Surrogate-model predictions

At the estimated r²SCAN+rVV10 level, P-3m1 Ta2C(01-11) on P-4m2 InGaAs2(100) [zincblende (110)] (remark: this method failed a lab check: work of separation) shows a W_sep of 1.84 J m-2.
At the estimated r²SCAN+rVV10 level, the anti-CdI2-structured Ta₂C (0001)/V (110) interface (remark: this method has passed no lab check, and failed one on pairs that react) shows a W_sep of 5.55 J m-2.